These calculated values have been blurred a little, so none is exact

{"formula": "monoclinic HfO2", "sg": "P21/c", "case": "C on O's site next to interstitial Li", "xc": "approximate hybrid DFT (HSE06)", "remark": "C_O–Li_i(+5) may not be converged", "(+5/+1) transition level below the conduction band [eV]": 3.27}